La0.79Sc0.21O1.5 glass was studied in ML-r2SCAN with HSE06's shift (remark: a learned potential made the glass; this method failed a lab check), where its estimated E_Tauc equals 5.0 eV.

Within ML-r2SCAN with HSE06's shift, Zr0.65Nb0.28Ta0.07O2.175 glass (remark: a learned potential made the glass; this method failed a lab check) is found to have an estimated E_Tauc of 4.4 eV.

Within ML-r2SCAN with HSE06's shift, AlSiHfOxNy glass (Al:Si:Hf = 49:28:23, O:N = 89:11) (remark: a learned potential made the glass; this method failed a lab check) is found to have an estimated E_Tauc of 5.2 eV.

Si0.66W0.28Al0.06O2.25 glass was studied in ML-r2SCAN with HSE06's shift (remark: a learned potential made the glass; this method failed a lab check), where its estimated E_Tauc equals 4.5 eV.

HfAlYLaOxNy glass (Hf:Al:Y:La = 48:24:20:8, O:N = 62:38) was studied in ML-r2SCAN with HSE06's shift (remark: a learned potential made the glass; this method failed a lab check), where its estimated E_Tauc equals 3.7 eV.

As0.33Sb0.14Se0.53 glass was studied in ML-r2SCAN with HSE06's shift (remark: a learned potential made the glass; this method failed a lab check), where its estimated E_Tauc equals 1.4 eV.

Within ML-r2SCAN with HSE06's shift, amorphous Si77Te23 oxide (remark: a learned potential made the glass; this method failed a lab check) is found to have an estimated E_Tauc of 4.3 eV.

Within ML-r2SCAN with HSE06's shift, Ta0.48P0.05Se0.47 glass (remark: a learned potential made the glass; this method failed a lab check) is found to have an estimated E_Tauc of 2.3 eV.

Within ML-r2SCAN with HSE06's shift, Zn0.38Te0.29Sn0.17W0.16O1.78 glass (remark: a learned potential made the glass; this method failed a lab check) is found to have an estimated E_Tauc of 3.7 eV.

Al0.65Hf0.25Zr0.1O1.675 glass was studied in ML-r2SCAN with HSE06's shift (remark: a learned potential made the glass; this method failed a lab check), where its estimated E_Tauc equals 5.7 eV.

amorphous Zr64Al30Ti6 oxide was studied in ML-r2SCAN with HSE06's shift (remark: a learned potential made the glass; this method failed a lab check), where its estimated E_Tauc equals 4.7 eV.

amorphous Si62Al22B16 oxynitride with 12% N was studied in ML-r2SCAN with HSE06's shift (remark: a learned potential made the glass; this method failed a lab check), where its estimated E_Tauc equals 6.2 eV.

Within ML-r2SCAN with HSE06's shift, Ga0.44Te0.23S0.33 glass (remark: a learned potential made the glass; this method failed a lab check) is found to have an estimated E_Tauc of 1.4 eV.

Si0.39Te0.24S0.37 glass was studied in ML-r2SCAN with HSE06's shift (remark: a learned potential made the glass; this method failed a lab check), where its estimated E_Tauc equals 1.9 eV.

Within ML-r2SCAN with HSE06's shift, Si0.23Te0.48S0.29 glass (remark: a learned potential made the glass; this method failed a lab check) is found to have an estimated E_Tauc of 1.0 eV.

Within ML-r2SCAN with HSE06's shift, Ge0.19As0.13Sb0.25Se0.43 glass (remark: a learned potential made the glass; this method failed a lab check) is found to have an estimated E_Tauc of 0.9 eV.

Within ML-r2SCAN with HSE06's shift, Pb0.75Zr0.18In0.07O1.215 glass (remark: a learned potential made the glass; this method failed a lab check) is found to have an estimated E_Tauc of 2.7 eV.

amorphous Si74La19Ni7 oxynitride with 67% N was studied in ML-r2SCAN with HSE06's shift (remark: a learned potential made the glass; this method failed a lab check), where its estimated E_Tauc equals 4.1 eV.

Within ML-r2SCAN with HSE06's shift, Ta0.54Al0.39Zr0.07O2.075 glass (remark: a learned potential made the glass; this method failed a lab check) is found to have an estimated E_Tauc of 4.9 eV.

amorphous Ga39Hf38Ta23 oxide was studied in ML-r2SCAN with HSE06's shift (remark: a learned potential made the glass; this method failed a lab check), where its estimated E_Tauc equals 4.9 eV.

Within ML-r2SCAN with HSE06's shift, amorphous Bi52Pb48 oxide (remark: a learned potential made the glass; this method failed a lab check) is found to have an estimated E_Tauc of 2.8 eV.

Within ML-r2SCAN with HSE06's shift, Hf0.88Ta0.06La0.06O2 glass (remark: a learned potential made the glass; this method failed a lab check) is found to have an estimated E_Tauc of 5.3 eV.

Within ML-r2SCAN with HSE06's shift, In0.03Sb0.06Te0.03Se0.88 glass (remark: a learned potential made the glass; this method failed a lab check) is found to have an estimated E_Tauc of 1.2 eV.

Ge0.3Se0.34S0.36 glass was studied in ML-r2SCAN with HSE06's shift (remark: a learned potential made the glass; this method failed a lab check), where its estimated E_Tauc equals 1.9 eV.